formula  space group  method  energy offset ΔE to the next same-spin valence band [eV]
MnIn2Br4  Fm-3m  ML-r2SCAN+U+rVV10  0.019
SrSnCu2Se2F2  P4mm  ML-r2SCAN  0.118
monoclinic C6H6F2CuN4  P21, #4  ML-r2SCAN+rVV10  0.002
monoclinic Ba3IrLiO6  C2/c, #15  ML-r2SCAN  0.004
Rb2KCe3O12  Amm2  ML-r2SCAN  0.125
monoclinic Li5Mn2O11PPt  C2, #5  ML-r2SCAN+U  0.143
monoclinic Mn5Ni4O18Te3  C2/c, #15  ML-r2SCAN+U  0.013
rhombohedral Ag3Cr2GeLaS8  R-3, #148  ML-r2SCAN  0.034
rhombohedral cobalt hexafluorozirconate (CoZrF6)  R-3, #148  ML-r2SCAN+U  0.000
triclinic B4MgNi3O10  P1, #1  ML-r2SCAN+U  0.036
orthorhombic MgNi2S3  Immm, #71  ML-r2SCAN+U  0.060
tetragonal AlF6LiNi  P42nm, #102  ML-r2SCAN+U  0.002
triclinic CoH6KZn  P1, #1  ML-r2SCAN  0.100
hexagonal Ca5Cr3IO12  P63, #173  ML-r2SCAN+U  0.000
triclinic O5SiVZn  P-1, #2  ML-r2SCAN+U  0.026
orthorhombic CuPuS3Sr  Cmcm, #63  ML-r2SCAN  0.027